## Tl₃Lu₃OSe₅(100) surface in #2
ML-r2SCAN results
IP: 4.62 eV

## a-Si₄₂C₃₆H₂₂ (2.102 g/cm3)
ML-r2SCAN results
remark: a learned potential made the glass
static dielectric constant ε0: 8.2

## Li₂BaPbO₄ in #121
ML-r2SCAN results
ΔEf: -1.91 eV per atom

## monolayer GeS on a 1T-TaSe₂ electrode
ML-r2SCAN+rVV10 with HSE06 band edges results
remark: this method failed a lab check
n-type SBH: 1.81 eV